Rough figures, taken from calculations and perturbed at random

At the approximate HSE06 level, the nearest-neighbour pair of Al on the Hf sublattice and F at a site normally held by O in ferroelectric orthorhombic HfO2 shows a binding energy (positive if they attract) (Al_Hf(-1) + F_O(-1) → Al_Hf–F_O(-2)) of 0.31 eV.